Surrogate-model predictions for known or invented materials.

ML-r2SCAN+rVV10 gives Tl2Pb2S5 (C2/c) (remark: without LO-TO splitting) an ω_max(Γ) of 299 cm⁻¹.
ML-r2SCAN predicts that RbTaN2 (I-42d) (remark: without LO-TO splitting) has an ω_max(Γ) of 979 cm⁻¹.
ML-r2SCAN+rVV10 gives LiCdAl3Sb4 (P-42m) (remark: without LO-TO splitting) an ω_max(Γ) of 362 cm⁻¹.
ML-r2SCAN+U gives CdNiSnO4 (Imma) (remark: without LO-TO splitting) an ω_max(Γ) of 645 cm⁻¹.
ML-r2SCAN predicts that Ti2AgPt2O8 (P1) (remark: without LO-TO splitting) has an ω_max(Γ) of 723 cm⁻¹.
ML-r2SCAN predicts that AuGaSiO5 (P21/m) (remark: without LO-TO splitting) has an ω_max(Γ) of 1021 cm⁻¹.
ML-r2SCAN predicts that AgHg2GaS4 (Pmn21) (remark: without LO-TO splitting) has an ω_max(Γ) of 345 cm⁻¹.
ML-r2SCAN predicts that AlTi4C3 (Cmc21) (remark: without LO-TO splitting) has an ω_max(Γ) of 702 cm⁻¹.
ML-r2SCAN gives KNa2PS4 (Pna21) (remark: without LO-TO splitting) an ω_max(Γ) of 561 cm⁻¹.
ML-r2SCAN predicts that Ba3Sc2MoO9 (P-3m1) (remark: without LO-TO splitting) has an ω_max(Γ) of 804 cm⁻¹.
ML-r2SCAN gives CaRhAs (P63/mmc) (remark: without LO-TO splitting) an ω_max(Γ) of 254 cm⁻¹.
ML-PBE0 gives LiTaWO6 (R3) (remark: without LO-TO splitting) an ω_max(Γ) of 1006 cm⁻¹.